Formula  Functional  Energy per unit interface area [J/m^2]
W₅Si₃/diamond(110) Schottky junction  ML-r2SCAN meta-GGA  3.9
LaPb3 on AlP(001)  ML-r2SCAN meta-GGA  0.3
Au₃In/AlGaN₂(0001) Schottky junction  ML-r2SCAN meta-GGA  1.0
Sc₃CoC₄/InAs(001) Schottky junction  ML-r2SCAN meta-GGA  -0.3
InBi/6H-SiC(0001) Schottky junction  ML-r2SCAN meta-GGA  1.8
ZrIr₃/H-terminated diamond(111) Schottky junction  ML-r2SCAN meta-GGA  1.2
WIr/AlN(0001̄) Schottky junction  ML-r2SCAN meta-GGA  2.8
TiPt₃/β-Ga₂O₃(2̄01) Schottky junction  ML-r2SCAN meta-GGA  0.5